Neural-network predictions

crystal, space group, theory, universal anisotropic index
Bi₆NiTe₂, P6̄2m, ML-r2SCAN, 2.56
LaPdGa₅, P4/mmm, ML-r2SCAN, 0.185
CaV2Al4, I4/mmm, ML-r2SCAN, 0.268
LaAlIn, Pnma, ML-r2SCAN, 0.44
Cs₄Y, I4/mmm, ML-r2SCAN, 1.80
ZrTaPd₂, P4/mmm, ML-r2SCAN, 1.56
Al₄As₂Se₃, Cc, ML-r2SCAN, 0.72
LaPtZn2Ga, Imm2, ML-r2SCAN, 1.71
Y₁₀Sn₃Sb₃, P6̄2m, ML-r2SCAN, 0.075
La₂ScPd₂AgIn₃, Amm2, ML-r2SCAN, 0.90
BiPtF₇, P2₁/c, ML-r2SCAN, 2.08
Co6Pd3B, R-3m, ML-r2SCAN, 0.89
VS4, C2/c, ML-r2SCAN+rVV10, 9.8
Rh₃RuB₃, R3̄, ML-r2SCAN, 0.82
CaThAl₃Pd₄Au₂, P6̄, ML-r2SCAN, 0.200
CoSe₆F₂, P1̄, ML-r2SCAN+rVV10, 3.7